ML-r2SCAN meta-GGA predicts that TiFe2K [Fm-3m, no. 225] has a ρ0λ product of 19.1 ×10⁻¹⁶ Ω m².
ML-r2SCAN meta-GGA predicts that Ba4CrOsRhO11 [P-1] has an energy separation to the next valence band of the same spin of 0.056 eV.
ML-r2SCAN meta-GGA predicts that Na5Tb4Ge4O16F [I-4, no. 82] has a stiffness matrix element C33 of 187 GPa.
ML-r2SCAN+rVV10 shifted to the HSE06 gap predicts that Cs2As2Se6 [Immm] has a refractive index at 589 nm for light polarized along c of 2.83.
ML-r2SCAN+rVV10 shifted to the HSE06 gap gives Ga2OSe2 [I41md] a n(589 nm) of 2.34.
ML-r2SCAN+rVV10 predicts that the tetragonal ruthenium dioxide (100)/rhombohedral Al6Ge5(10-11) interface has a shortest nearest-neighbor distance across the interface of 1.75 Å.
ML-DD-RSH-CAM predicts that a tantalum interstitial in lanthanum tantalate (LaTaO4) [C2/c, no. 15] (remark: further charges may be stable) has a transition level ε(0/−) measured down from the CBM of 1.35 eV.
ML-r2SCAN meta-GGA predicts that the (310) surface of YVO3 [Pm-3m] has a direction-averaged surface stress (tensile positive) of 1.23 N/m.
ML-r2SCAN meta-GGA gives CaCuAs [P-6m2] an atomic volume of 20.1 Å³/atom.
ML-HSE06 hybrid DFT predicts that Sc(OH)3 [P212121] has a double refraction of 0.024.
ML-r2SCAN meta-GGA predicts that Sc3Hf2TaC6 [C2/m, no. 12] has a bulk modulus (K) of 220 GPa.
ML-r2SCAN meta-GGA predicts that Sc2YZr3N6 [C2/m, no. 12] has an rms band velocity at the Fermi level of 8.1 ×10⁵ m/s.